# Values estimated by a neural network for possibly hypothetical materials (not calculations)

monoclinic Ag₃TaO₄ (No. 13), silver on the tantalum site (AgTa), under the most favorable growth conditions for the defect
functional: ML-r²SCAN with HSE06 band edges
remark: further charges may be stable
formation energy with Fermi level at valence band top (charge +1): 2.96 eV